Values estimated by a neural network for real and hypothetical materials (not first-principles results).

AuSc on amorphous SiO2
functional: ML-DFT (r2SCAN)
remark: a learned potential made the glass
ideal work of separation with unrelaxed surfaces: 2.10 J m-2